Estimates, from a fitted model

For each compound: ML-estimated band gap energy [eV]; ML-estimated dielectric constant
ZrNF: 3.14 18.8
AgAlS0.5Se1.5 (I-42d): 2.76 8.0
ZnW0.41Mo0.59O4: 3.47 11.0
GdAgS0.08Se1.92 (I41md): 1.61 18.0
Li5IO6: 4.16 10.5
SbSe0.96S0.04Br: 1.87 52
Dy3InO6: 4.40 12.0
Au0.06C3.94S2BrN2Cl (Pnma): 2.58 5.3
Fe2S2O7: 3.54 7.6
NaCr0.27Mn1.73O4: 1.35 11.1
Rb2As2Pd: 1.05 11.1
Cu0.55Ag0.4InTe1.7Se0.3: 0.87 12.2
K2Hg2.97Zn0.03Ge2S8 (C2): 2.66 12.5
Zr0.94Ti0.06ClO0.43: 0.67 12.2
Ir2Se3: 0.88 19.0
CsErTe3O8: 3.47 17.1
LiZnB0.94N0.06O3: 3.57 8.4
Ho3W(ClO2)3: 3.63 16.4
Mo0.5W0.5S0.62Se1.38: 1.68 13.0
Al4Zn2WS10: 2.57 9.7
GeS0.2Te0.8: 0.65 90
K0.98Na0.02As4F13: 6.02 7.5
GaSb2H15C5F4: 4.14 4.91
CsYSe2: 3.16 10.9